Machine-learning estimates, not calculations

Calculations on Mn on Al's site next to S on N's site in wurtzite AlN with surrogate HSE06 yield an energy gain upon Mn_Al(0) + S_N(+1) → Mn_Al–S_N(+1) of 0.52 eV.
With ML-HSE06, we obtain for a complex of a single F interstitial and substitutional In on the Hf site at nearest-neighbour separation in HfO2 [Pca21] a neutral complex dissociation energy of 0.96 eV.
Calculations on the Zn_Y-Cl_i pair in bixbyite Y2O3 with surrogate HSE06 yield a binding energy (positive if they attract) (Zn_Y(-1) + Cl_i(-1) → Zn_Y–Cl_i(-2)) of 0.35 eV.
Calculations on the first-neighbour pair formed by B occupying one In site and a single Mg atom replacing In in bixbyite In2O3 with ML-estimated HSE06 yield a binding energy (positive if they attract) (B_In(+1) + Mg_In(+1) → B_In–Mg_In(+2)) of 0.52 eV.
Calculations on the Si_Ge-Ni_i complex in α-quartz GeO2 [P3121] with ML-HSE06 yield an energy gain upon Si_Ge(0) + Ni_i(0) → Si_Ge–Ni_i(0) of -0.02 eV.
With estimated HSE06, we obtain for Sn occupying one Ga site as a nearest neighbour of Ag at a site normally held by In in In0.5Ga0.5As, with In and Ga in alternate (001) planes (the real alloy is mostly random) a binding energy with pair and constituents neutral of 0.81 eV.
Calculations on the K_Ga-Li_i complex in wurtzite GaN [P63mc] with ML-estimated HSE06 yield a charge-conserving binding energy for K_Ga(0) + Li_i(+1) → K_Ga–Li_i(+1) of 0.6 eV.
With ML-HSE06, we obtain for Ti substituting for Al beside Li replacing an Al atom in α-Al2O3 an energy released by the reaction Li_Al(0) + Ti_Al(+1) → Li_Al–Ti_Al(+1) of 0.5 eV.
Calculations on Ca substituting for Ga and the Sn-on-Ga substitution side by side in β-Ga2O3 with ML-predicted HSE06 yield a binding energy (positive if they attract) (Ca_Ga(0) + Sn_Ga(+1) → Ca_Ga–Sn_Ga(+1)) of 0.14 eV.
Calculations on one O atom in place of a host Te atom and a single B atom replacing Cd side by side in zinc-blende CdTe with estimated HSE06 yield a complex binding energy, B_Cd(+1) + O_Te(0) + 2 e⁻ → B_Cd–O_Te(-1) of 0.3 eV.
With ML-predicted HSE06, we obtain for a vacancy on the Zn site beside C substituting for Te in zinc-blende ZnTe a E_B (neutral) of 0.64 eV.
Calculations on As on Zr's site next to Sb on Zr's site in monoclinic ZrO2 [P21/c] with ML-estimated HSE06 yield a binding energy (positive if they attract) (Fermi level at the host's own trapped hole's level) of 0.17 eV.
Calculations on Cu at an interstitial site adjacent to a single Be atom replacing Sr in tetragonal SrTiO3 with ML-estimated HSE06 yield a fixed-charge binding energy (q = 0) of 0.76 eV.
Calculations on Te at a site normally held by O next to one Zn atom in place of a host Mg atom in MgO [Fm-3m] with ML-predicted HSE06 yield a binding energy (positive if they attract) (between neutral defects) of 0.79 eV.
With ML-predicted HSE06, we obtain for a complex of beryllium replacing a silicon atom and calcium in place of one silicon atom in 4H-SiC a binding energy with pair and constituents neutral of 1.59 eV.
With surrogate HSE06, we obtain for Zr substituting for Si adjacent to the Si vacancy in orthorhombic Si2N2O an energy gain upon Zr_Si(0) + v_Si(-3) → Zr_Si–v_Si(-3) of 1.26 eV.
With ML-HSE06, we obtain for the Te_As-O_i pair in zinc-blende GaAs a binding energy associated with Te_As(+1) + O_i(0) → Te_As–O_i(+1) of 0.05 eV.
With estimated HSE06, we obtain for substitutional Fe on the Hf sublattice paired with La substituting for Hf in Hf0.5Zr0.5O2 in hafnia's polar orthorhombic form, with Hf and Zr in alternate (001) planes an energy gain upon Fe_Hf(-3) + La_Hf(-1) → Fe_Hf–La_Hf(-4) of -0.19 eV.
With estimated HSE06, we obtain for Hf on Ga's site next to Ti on Ga's site in zinc-blende GaSb [F-43m] a defect-pair binding energy for Hf_Ga(+1) + Ti_Ga(+1) → Hf_Ga–Ti_Ga(+2) of -0.17 eV.
Calculations on a nearest-neighbor pair of an extra, interstitial iron atom and a Cr_i interstitial in 2H-WSe2 with ML-estimated HSE06 yield a reaction energy gain for Cr_i(+2) + Fe_i(+1) → Cr_i–Fe_i(+3) of -0.54 eV.
With ML-HSE06, we obtain for an extra, interstitial K atom beside an As_Se substitution in zinc-blende ZnSe [F-43m] a fixed-charge binding energy (q = 0) of 0.6 eV.
Calculations on Mg substituting for W paired with a Ta atom occupying a W site in 2H-WS2 [P63/mmc] with ML-HSE06 yield a binding energy (positive if they attract) (Mg_W(0) + Ta_W(-1) → Mg_W–Ta_W(-1)) of 0.32 eV.
With ML-predicted HSE06, we obtain for Sn on the Ge sublattice paired with In substituting for Ge at nearest-neighbour distance in SiGe, ordered as zinc blende (the real alloy is random) a binding energy at E_F = the valence band's top of -0.02 eV.
With ML-predicted HSE06, we obtain for a complex of Y at a Si site and a vacant Si site in α-quartz SiO2 a binding energy associated with Y_Si(-1) + v_Si(-4) → Y_Si–v_Si(-5) of -0.88 eV.